Output of a DFT surrogate for materials that may not exist (not calculations):

According to ML-HSE06, interstitial zirconium in WO(As<sub>2</sub>O<sub>7</sub>) [#12] (remark: further charges may be stable) has a (0/+) charge transition level above the VBM of 3.25 eV.

At the ML-HSE06 level, fluorine at the sulfur position in CuScS<sub>2</sub> [#156] (remark: further charges may be stable) shows a (0/+) charge transition level above the VBM of 1.87 eV.